Surrogate-model predictions

Fm-3m Rh2P(100) on Pm-3n Nb3Sn(110) by surrogate r2SCAN+rVV10 → ideal work of separation 5.58 J m⁻²
P63/mmc La(0001) on I4/mmm TiAl3(001) by surrogate r2SCAN+rVV10 → ideal work of separation 2.49 J m⁻²
AgMg(110) on ScPO4(100) (zircon structure) by surrogate r2SCAN+rVV10 (remark: this method failed a lab check: a work of adhesion's change between two substrates) → ideal work of separation 0.78 J m⁻²
LaRhO₃(001) on a KPrO₂(10-14) substrate by surrogate r2SCAN+rVV10 → ideal work of separation 1.3 J m⁻²
Ti₂N(210) on a Mo₂B(211) substrate by surrogate r2SCAN+rVV10 → ideal work of separation 4.28 J m⁻²
Ti₂InN(10-10) on a RbCl(100) substrate by surrogate r2SCAN+rVV10 (remark: this method failed a lab check: work of separation) → ideal work of separation 0.18 J m⁻²
Ti₃AlC(111) on a Ta₂AlC(0001) substrate by surrogate r2SCAN+rVV10 → ideal work of separation 5.97 J m⁻²
Rb₂Te(111) on a Rb₂PbCl₆(111) substrate by surrogate r2SCAN+rVV10 → ideal work of separation 0.42 J m⁻²
Ni(001) on MoN(10−11) (δ-MoN structure) by surrogate r2SCAN+rVV10 (remark: this method has passed no lab check, and failed one on pairs that react) → ideal work of separation 3.77 J m⁻²
LaNi₂(110) on a Sc₃InN(110) substrate by surrogate r2SCAN+rVV10 → ideal work of separation 2.41 J m⁻²
P63/mmc Ru(10-11) on Fm-3m KCl(110) by surrogate r2SCAN+rVV10 (remark: this method failed a lab check: work of separation) → ideal work of separation 0.61 J m⁻²
CoAl(110) on TaN-terminated TaN(0001) (ε-TaN structure) by surrogate r2SCAN+rVV10 (remark: this method has passed no lab check, and failed one on pairs that react) → ideal work of separation 2.65 J m⁻²
CsH(100) on a RbF(100) substrate by surrogate r2SCAN+rVV10 → ideal work of separation 0.16 J m⁻²
SrZn₂As₂(0001) on a Cu₂O(111) substrate by surrogate r2SCAN+rVV10 → ideal work of separation 1.2 J m⁻²
V(110) on ZrC(110) (rock salt structure) by surrogate r2SCAN+rVV10 (remark: this method has passed no lab check, and failed one on pairs that react) → ideal work of separation 4.99 J m⁻²
NaBr(100) on a cubic GeTe(110) substrate by surrogate r2SCAN+rVV10 → ideal work of separation 0.29 J m⁻²